ML-DFT-r2SCAN gives VIr on Cd2SeTe(001) a specific interfacial energy of 1.30 J/m².
ML-DFT-r2SCAN predicts that a neutral Mo vacancy in Mo₃Cu₄Si₂ (molybdenum copper silicide) [#5] (molybdenum-rich environment) has an energy of formation of 1.81 eV.
ML-r2SCAN with HSE06 band edges predicts that a Se vacancy in Ac₃AgSe₇Si [#173] (defect formation energy minimized over growth conditions) (remark: further charges may be stable) has an energy of defect formation with the Fermi level at the gap centre of 1.52 eV.
ML-r2SCAN+rVV10 gives cubic inverse Heusler GaIrMn₂(111) a surface energy of 2.02 J/m².
an ML model of a dielectric-dependent hybrid + spin-orbit coupling gives the junction between β-Ga₁.₇₅In₀.₂₅O₃ and β-Al₀.₂₅In₀.₅Ga₁.₂₅O₃ (substrate: β-In₀.₅Ga₁.₅O₃(001)) (remark: this method failed a lab check) a VBO (β-In₀.₂₅Ga₁.₇₅O₃ − β-Al₀.₂₅In₀.₅Ga₁.₂₅O₃) of -0.10 eV.
ML-DFT-r2SCAN gives largely disordered NiTa on amorphous ZrO2 (remark: a learned potential made the glass; this method failed a lab check) an eWF of 3.85 eV.
ML-DFT-r2SCAN predicts that a (010) slab of Ta₃Si (tantalum silicide) [#63] has an electron work function of 4.46 eV.
ML-DFT-r2SCAN gives the Er₅Si₃/Si(100) interface, with segregated Li a specific interfacial energy of 0.49 J/m².
ML-DFT-r2SCAN gives a (031) slab of Nd₂FeIrO₆ (neodymium iron iridium oxide) [#14] (from the bulk band edges) (remark: 4f levels left out) an ionization energy of 4.48 eV.
ML-DFT-r2SCAN predicts that Ba12AgSn2Au [P-6m2] has a ΔE_f of -0.37 eV per atom.
ML-r2SCAN with HSE06 band edges predicts that Mg on Ga's site in GaAl2As3 [Cc] (in the growth that favours it most) (remark: further charges may be stable) has an energy of defect formation with the Fermi level at the gap centre of 0.25 eV.
ML-DFT-r2SCAN predicts that Mg3Zn8Al6GeSiN16 [P3m1] has a shear elastic modulus of 98 GPa.
ML-r2SCAN+rVV10 gives Fm-3m Ag(111) on P42/mnm GeO2(100) (remark: this method failed a lab check) a separation work of 0.70 J/m².
ML-DFT-r2SCAN predicts that Zn in dilute solid solution in iridium [#139] has an enthalpy of solution from the pure element of -0.11 eV.
ML-DFT-r2SCAN gives ZnCd3Sn2 [R-3m] a shear elastic modulus of 10.4 GPa.
ML-r2SCAN+rVV10 predicts that amorphous NbSiAs (atomic ratio Nb:Si:As = 49:26:25) (remark: a learned potential made the glass) has a material density of 6.69 g/cm3.
ML-r2SCAN with HSE06's shift predicts that amorphous Hf₁₆.₂Sr₁₄.₁W₅.₈O₆₃.₉ (remark: a learned potential made the glass; this method failed a lab check) has a predicted E_Tauc of 4.56 eV.
ML-DFT-r2SCAN predicts that amorphous K₂₁.₁Ta₁₉.₅O₅₉.₃ (remark: a learned potential made the glass) has a total dielectric constant (electronic + ionic) of 11.4.
ML-DD-RSH-CAM gives O substituting for F in hexagonal tungsten bronze-type aluminium fluoride (remark: further charges may be stable) a trap level E_t − E_v (0/1-) of 8.01 eV.
ML-DFT-r2SCAN gives the interface between NiSc and amorphous HfO₂, with 4.5 O/nm² at the interface (remark: a learned potential made the glass) a work per unit area to separate the interface without relaxation of 3.80 J/m².
ML-r2SCAN+rVV10 gives WC-type ZrTe(101̄0) on top of rhombohedral CaPdF₆(011̄2) (remark: this method failed a lab check) a separation work of 0.81 J/m².
ML-DFT-r2SCAN predicts that YRhSn intermetallic [#62] has an ω_p of 3.31 eV.
ML-DFT-r2SCAN gives a (010) slab of Ti₆MoCo₅ intermetallic [#71] a surface energy of 2.35 J/m².
ML-r2SCAN with HSE06's shift predicts that amorphous Si–Al–Mg–B–O–N (26.2 at.% Si, 7.1 at.% Al, 5 at.% Mg, 3.3 at.% B, 29.2 at.% O and 29.2 at.% N) (remark: a learned potential made the glass; this method failed a lab check) has a predicted E_Tauc of 5.08 eV.
ML-r2SCAN+rVV10 with HSE06 band edges predicts that orthorhombic Sr₂Nb₂O₇(010) with an orthorhombic V₂B₃(010) overlayer (remark: this method failed a lab check) has a Schottky barrier Φ_n of -0.05 eV.
ML-DFT-r2SCAN predicts that the (001) surface of Ra4Ta2O9 [P21212] has a surface energy of 0.62 J/m².
ML-DFT-r2SCAN gives B₁₀Co₅In₆SrTa₂ [#38] a shear elastic modulus of 62 GPa.
ML-DFT-r2SCAN gives amorphous Zr₁₆.₃Hf₁₁.₇Ti₅.₃O₆₆.₇ (remark: a learned potential made the glass) a total dielectric constant (electronic + ionic) of 22.6.
ML-r2SCAN+rVV10 with HSE06 band edges gives Ru(0001) on Si2N2O(110) (sinoite structure) a Schottky barrier Φ_n of 4.23 eV.
ML-DFT-r2SCAN gives a (100) slab of PdInZn intermetallic [#64] a surface energy of 0.98 J/m².
ML-r2SCAN+rVV10 predicts that the (101) surface of La5Te6 [C2/m] has a surface energy of 0.55 J/m².
ML-HSE06 + spin-orbit coupling predicts that the junction between Hg₀.₃₇₅Zn₀.₀₆₂₅Cd₀.₅₆₂₅Se and Al₀.₀₆₂₅In₀.₉₃₇₅As (substrate: InAs(001)) (remark: this method failed a lab check) has a VBO (Hg₀.₃₇₅Zn₀.₀₆₂₅Cd₀.₅₆₂₅Se − In₀.₉₃₇₅Al₀.₀₆₂₅As) of -0.44 eV.